Estimates, from a fitted model

For each compound: ML-estimated Young's modulus [GPa]; ML-estimated total thermal conductivity [W/(m K)]; ML-estimated mean atomic volume [Å³/atom]; ML-estimated bulk modulus [GPa]; ML-estimated Debye temperature θ_D [K]
La0.2Ho2.8NbO7: 195, 0.92, 13.27, 138, 430